Machine-learning estimates, not calculations

cubic TiIr₃(100) on top of rhombohedral Sr₂NI(10-11)
functional: surrogate r2SCAN+rVV10
remark: this method failed a lab check: work of separation
work of separation (WoS): 1.3 J/m2

cubic LuMg(110) on top of cubic CuI(110)
functional: surrogate r2SCAN+rVV10
remark: this method failed a lab check: work of separation
work of separation (WoS): 1.5 J/m2

tetragonal NbTe₄(110) on top of orthorhombic Co₂Si(100)
functional: surrogate r2SCAN+rVV10
work of separation (WoS): 2.3 J/m2

α-cristobalite-type SiO₂(111) covered by Au(001)
functional: surrogate r2SCAN+rVV10
remark: this method failed a lab check: a work of adhesion's change between two substrates
interfacial cleavage energy: 0.7 J/m2

tetragonal Sr₄As₂O(001) on top of tetragonal Cu₂ZnSnS₄(100)
functional: surrogate r2SCAN+rVV10
work of separation (WoS): 0.9 J/m2

cubic LaB₆(111) on top of orthorhombic LaBO₃(011)
functional: surrogate r2SCAN+rVV10
remark: this method failed a lab check: work of separation
work of separation (WoS): 1 J/m2

Pm-3m FeNi3(100) on P6/mmm ThNi2(0001)
functional: surrogate r2SCAN+rVV10
work of separation (WoS): 4.5 J/m2

tetragonal Hf₃Si₂(111) on top of trigonal Pr₂O₂S(01-11)
functional: surrogate r2SCAN+rVV10
remark: this method failed a lab check: work of separation
work of separation (WoS): 1.7 J/m2

tetragonal Nb₅Ge₃(110) on top of cubic Mo₃Ga(100)
functional: surrogate r2SCAN+rVV10
work of separation (WoS): 4.7 J/m2

TaN(11-20) [P-6m2] on top of cubic V₃Sb(110)
functional: surrogate r2SCAN+rVV10
work of separation (WoS): 5.3 J/m2

P42/mnm MoO2(100) on Fm-3m SrO(100)
functional: surrogate r2SCAN+rVV10
remark: this method failed a lab check: work of separation
work of separation (WoS): 0.9 J/m2

BaO-terminated BaZrO₃(001) covered by Zn(0001)
functional: surrogate r2SCAN+rVV10
remark: this method failed a lab check: a work of adhesion's change between two substrates
interfacial cleavage energy: 0.8 J/m2

tetragonal AgAlTe₂(101) on top of cubic PbTe(110)
functional: surrogate r2SCAN+rVV10
work of separation (WoS): 0.5 J/m2

R-3m KYS2(10-14) on F-43m SiGe(110)
functional: surrogate r2SCAN+rVV10
work of separation (WoS): 0.7 J/m2

tetragonal MoSi₂(101) on top of hexagonal MnBi(10-10)
functional: surrogate r2SCAN+rVV10
work of separation (WoS): 1.6 J/m2

cubic SmRh(110) on top of trigonal GaAsO₄(01-12)
functional: surrogate r2SCAN+rVV10
remark: this method failed a lab check: work of separation
work of separation (WoS): 2.7 J/m2

monoclinic LaVO₄(010) on top of trigonal CaMg₂N₂(10-11)
functional: surrogate r2SCAN+rVV10
work of separation (WoS): 1 J/m2

cubic Co₂MnAl(110) on top of cubic La₂O₃(110)
functional: surrogate r2SCAN+rVV10
remark: this method failed a lab check: work of separation
work of separation (WoS): 1.7 J/m2

P4/mmm TiAl(101) on Pm-3m LaSn3(100)
functional: surrogate r2SCAN+rVV10
work of separation (WoS): 2.3 J/m2

cubic CeO₂(110) on top of cubic Pr₂O₃(110)
functional: surrogate r2SCAN+rVV10
work of separation (WoS): 2.5 J/m2

hexagonal Zn(10-10) on top of hexagonal ThNi₂(10-11)
functional: surrogate r2SCAN+rVV10
work of separation (WoS): 2.3 J/m2

orthorhombic ZrSi₂(021) on top of cubic ThRh₃(110)
functional: surrogate r2SCAN+rVV10
work of separation (WoS): 4.6 J/m2

cubic YPt₂(111) on top of monoclinic MoO₂(010)
functional: surrogate r2SCAN+rVV10
work of separation (WoS): 3.5 J/m2

Fm-3m Pt(110) on P-3m1 CaCd2P2(10-11)
functional: surrogate r2SCAN+rVV10
remark: this method failed a lab check: work of separation
work of separation (WoS): 2.9 J/m2